Formula; Symmetry; Case; Method; Remark; Result
CsZr2Hf4N3; P-3; -; ML-r2SCAN+rVV10; -; E_form -1.10 eV per atom
amorphous B50Hf50 oxide; -; -; ML-r2SCAN+rVV10; a learned potential made the glass; mass density (ρ) 6.20 g/cm3
non-crystalline AsSbTeSe (atomic ratio As:Sb:Te:Se = 28:32:18:22); -; -; an ML model of a learned potential; -; mass density (ρ) 5.42 g/cm3
non-crystalline SiPO (atomic ratio Si:P:O = 61:34:5, 2.501 g/cc); -; -; ML-r2SCAN+rVV10; a learned potential made the glass; Young's modulus (Y) 106 GPa
Sc3In5S12; C2/m; Va_Sc^0 center, Sc-rich; ML-r2SCAN; -; ΔEf 8.11 eV
HfRh2IrB; P4/mmm; (102) surface; ML-r2SCAN; -; vacuum work function 4.61 eV
AlReSiGe16Mo9(201); P4/mmm; -; ML-PBEsol; -; vacuum work function 4.58 eV
In0.5Ga0.5As/In0.8125Ga0.1875As0.625P0.375 interface on GaAs(001); -; -; ML-HSE06 with spin–orbit coupling; this method failed a lab check; barrier height for holes going from the first layer to the second layer 0.10 eV
La2FeTa3; P63/mmc; -; ML-r2SCAN; -; E_form 0.23 eV per atom
Dy3InSe6(010); Pnnm; from the bulk band edges; ML-HSE06; 4f levels left out; IP 5.98 eV
Lu4Hf3O12; P-1; Al_Hf center; ML-r2SCAN with HSE06 band edges; further charges may be stable; (0/-) thermodynamic transition level above the valence band edge 1.39 eV
non-crystalline Mg–Y–Si–Ti–O (16 at.% Mg, 14.8 at.% Y, 7.8 at.% Si, 2.5 at.% Ti and 58.8 at.% O); -; -; ML-HSE06; a learned potential made the glass; estimated Eg including tail states 4.82 eV
Ta2O5(100)/Sr2GeSe4(010); -; -; ML-r2SCAN+rVV10; this method failed a lab check; ideal work of separation (W_sep) 0.68 J/m^2
Mg2TiGeO6; R3; Ge on Mg's site; ML-r2SCAN with HSE06 band edges; further charges may be stable; (0/-) thermodynamic transition level above the valence band edge 4.56 eV
SrIn2Se4; Pnma; (In_Sr + Sr_In) defect complex, charge: 0; ML-r2SCAN; -; close anti-site pair energy 1.83 eV
VNiAs; Pnma; -; ML-r2SCAN; without LO-TO splitting; ω_max(Γ) 296 cm^-1
SnS monolayer supported on NbN(100); -; -; ML-r2SCAN+rVV10 with HSE06 band edges; this method failed a lab check; n-type Schottky barrier height 0.53 eV
WNi2Ir; Pmmn; -; ML-r2SCAN; -; bulk resistivity at room temperature 27.9 micro-ohm cm
Cr3As; C2/m; -; ML-PBEsol; -; shear elastic modulus 113 GPa
P4/mmm TiAl(001) on Pca21 Bi2MoO6(100); -; -; ML-r2SCAN+rVV10; this method failed a lab check; ideal work of separation (W_sep) 4.56 J/m^2
non-crystalline GaTeSe (atomic ratio Ga:Te:Se = 26:59:15); -; -; ML-r2SCAN; a learned potential made the glass; ε(0) 21.9
SrZn3O4; Cmc21; -; ML-r2SCAN+rVV10; -; E_form -1.99 eV per atom
Y3ZrAl8; R3m; -; ML-r2SCAN; -; shear elastic modulus 77 GPa
Li4Al20O31; R3; -; ML-r2SCAN+rVV10; -; electron effective mass 0.88 m_0
InAs0.5625P0.4375/In0.25Al0.75As0.5Sb0.5 interface on InP(001); -; -; ML-HSE06 with spin–orbit coupling; this method failed a lab check; barrier height for electrons going from the first layer to the second layer 0.96 eV
Pt2OS; P-4m2; -; ML-r2SCAN; -; static dielectric constant κ 14.4
amorphous Co69Al31 oxynitride with 38% N; -; -; ML-r2SCAN+rVV10; a learned potential made the glass; ΔEf -1.45 eV per atom
non-crystalline Si–Sr–O–N (33.8 at.% Si, 4.6 at.% Sr, 40 at.% O and 21.5 at.% N); -; -; an ML model of a learned potential; -; mass density (ρ) 2.84 g/cm3
Co31Si12; P321; (Co_Si + Si_Co) defect complex, charge: 0; ML-r2SCAN; -; close anti-site pair energy 0.14 eV
Ca27Po2S25; Immm; (130) surface; ML-r2SCAN; -; oxygen adsorption energy calculated with the r²SCAN functional 0.76 eV
Cs4Cl6Se5; P31m; -; ML-HSE06; -; estimated Eg 2.54 eV
amorphous Ti60La31Ge9 oxide; -; -; ML-r2SCAN+rVV10; a learned potential made the glass; ΔEf -3.36 eV per atom